At the ML-r²SCAN level, orthorhombic Ni2Co3Sn (Cmmm) shows a free-carrier plasma frequency of 4.80 eV.

At the ML-r²SCAN level, orthorhombic Be4Fe3Ni8Mo3 (Pmmm) shows a free-carrier plasma frequency of 3.06 eV.

According to ML-r²SCAN, orthorhombic CaAg2Ga5 (Immm) has a free-carrier plasma frequency of 5.46 eV.

At the ML-r²SCAN level, orthorhombic Y2InSi2 (Pbam) shows a free-carrier plasma frequency of 3.24 eV.

At the ML-r²SCAN level, rhombohedral Rh3Ir3Ti (R-3) shows a free-carrier plasma frequency of 3.74 eV.

According to ML-r²SCAN+rVV10, orthorhombic Rh2RuTe6 (Pnnm) has a free-carrier plasma frequency of 2.06 eV.

According to ML-r²SCAN, monoclinic Nb14V7CrN22 (P21) has a free-carrier plasma frequency of 1.92 eV.

According to ML-r²SCAN, hexagonal Ti6CuSe2 (P-62m) has a free-carrier plasma frequency of 2.31 eV.

At the ML-r²SCAN level, La4NbGa3Co2 (F222) shows a free-carrier plasma frequency of 1.95 eV.

According to ML-r²SCAN, monoclinic Ba2La2Ga3 (C2/m) has a free-carrier plasma frequency of 2.11 eV.

According to ML-r²SCAN, Ti6VCu2IrAu2 (P2/m) has a free-carrier plasma frequency of 2.62 eV.

At the ML-r²SCAN level, orthorhombic TiRh3Ru2 (Cmmm) shows a free-carrier plasma frequency of 5.26 eV.

At the ML-r²SCAN level, tetragonal TiScRhIr (I-4m2) shows a free-carrier plasma frequency of 4.85 eV.

According to ML-r²SCAN, PuSc16Ag4Sn2Hg8 (Pmn21) has a free-carrier plasma frequency of 1.59 eV.

According to ML-r²SCAN, triclinic ScPtAlSi (P1) has a free-carrier plasma frequency of 2.02 eV.

At the ML-r²SCAN level, O5Zn4Sn (P4/mmm) shows a free-carrier plasma frequency of 2.92 eV.

At the ML-r²SCAN level, tetragonal Ni6Cu3Ga2Si (I4/mmm) shows a free-carrier plasma frequency of 5.15 eV.

At the ML-r²SCAN level, Tb2Mg4Ru6Pt21 (P-31m) shows a free-carrier plasma frequency of 2.94 eV.

At the ML-r²SCAN level, monoclinic Pd8CuAl2 (C2/m) shows a free-carrier plasma frequency of 4.65 eV.

At the ML-r²SCAN level, tetragonal SrCaLa2Si4Pd10 (P4/mmm) shows a free-carrier plasma frequency of 3.75 eV.

According to ML-r²SCAN, from the Fermi surface, Lu2Ag2SnSb5H (I4mm) has a mean free-carrier plasma frequency ωpl of 4.49 eV.

According to ML-r²SCAN, cubic Pd4Ir7Ge6 (Im-3m) has a free-carrier plasma frequency of 2.71 eV.

At the ML-r²SCAN level, tetragonal SrY3Mn4O16 (P-4m2) shows a free-carrier plasma frequency of 0.73 eV.

According to ML-r²SCAN, monoclinic Ag18AuHg3In6 (C2/m) has a free-carrier plasma frequency of 6.32 eV.